compound; method; remark; Ec − EF at the interface [eV]
ZrS₂ monolayer on an Ag(110) electrode; ML-r2SCAN+rVV10 with HSE06 band edges; this method failed a lab check; 0.29